| crystal | method | mass density ρ$_{m}$ [g/cm³] |
|---|---|---|
| amorphous As8Sb8Se61Te23 | an ML model of a learned potential | 4.8 |
| Si$_{0.45}$Al$_{0.43}$Y$_{0.12}$O$_{x}$N$_{y}$ glass (N/(N+O) = 0.25) | an ML model of a learned potential | 3.1 |